# Surrogate-model predictions for possibly hypothetical materials

When an Ag2HgGeS3Se(110) slab (C2/c, no. 15) is calculated with ML-r2SCAN+rVV10, the specific surface energy is 0.4 J m-2.